OsAl$_{2}$(110) on top of CaH$_{2}$(011), fit 2
functional: ML-r2SCAN+rVV10
remark: this method failed a lab check
interfacial work of separation: 1.51 J m⁻²

BaHf(BO$_{3}$)$_{2}$ [R$\bar{3}$c, rhombohedral]
functional: ML-r²SCAN
remark: without LO-TO splitting
top zone-centre optical mode: 1297 cm⁻¹

MgHgZn$_{2}$Te$_{4}$ [I$\bar{4}$2m, tetragonal]
functional: ML-r2SCAN+rVV10
hole effective mass: 0.58 mₑ

K$_{10}$Mo$_{4}$W$_{6}$O$_{35}$ [C2/c, monoclinic]
functional: ML-r²SCAN
bulk modulus K: 27.2 GPa

(001)-oriented K$_{2}$Mo$_{2}$O$_{7}$ surface [C2/m, monoclinic]
functional: ML-GGA-PBEsol
surface energy: 0.14 J m⁻²

amorphous Se67Sr33 oxide
functional: ML-HSE06
remark: a learned potential made the glass
predicted band gap including tail states: 4.41 eV

YbNbO4 [P2/c]
functional: ML-r²SCAN
remark: without LO-TO splitting
top zone-centre optical mode: 798 cm⁻¹

La$_{2}$Ga$_{2}$Sn$_{3}$O$_{8}$ [P2$_{1}$, monoclinic]
functional: ML-r2SCAN+rVV10
remark: without LO-TO splitting
top zone-centre optical mode: 710 cm⁻¹

(10$\bar{1}$0)-oriented K$_{3}$Ta$_{3}$O$_{6}$(GaO$_{3}$)$_{2}$ surface [P$\bar{6}$2m, hexagonal], from the bulk band edges
functional: ML-r²SCAN
VBM depth below vacuum: 7.12 eV

(100)-oriented ScPtGe$_{2}$As$_{5}$ surface [P4/nmm, tetragonal]
functional: ML-r2SCAN+rVV10
workfunction: 4.74 eV

AlP$_{1-x}$Sb$_{x}$ (x = 0.125)/In$_{x}$Ga$_{1-x}$P (x = 0.125), pseudomorphic on Al$_{0.125}$Ga$_{0.875}$P(001)
functional: ML-HSE06 with spin–orbit coupling
remark: this method failed a lab check
hole barrier from AlP$_{0.875}$Sb$_{0.125}$ into In$_{0.125}$Ga$_{0.875}$P: -0.01 eV

GeS(100) on top of CaO(100)
functional: ML-r2SCAN+rVV10
remark: this method failed a lab check
interfacial work of separation: 0.59 J m⁻²

(103)-oriented TaCo$_{2}$ surface [I4/mmm, tetragonal]
functional: ML-GGA-PBEsol
workfunction: 4.74 eV

MgCd$_{7}$Be$_{8}$O$_{16}$ [I$\bar{4}$, tetragonal]
functional: ML-r²SCAN
low-frequency dielectric constant: 10.2

amorphous Zr$_{0.97}$H$_{0.03}$ (2.239 g/cc)
functional: ML-r2SCAN+rVV10
remark: a learned potential made the glass
formation energy: 0.15 eV per atom

(10$\bar{1}$3)-oriented Ca$_{7}$Pt$_{3}$ surface [P3m1, trigonal]
functional: ML-r²SCAN
workfunction: 2.81 eV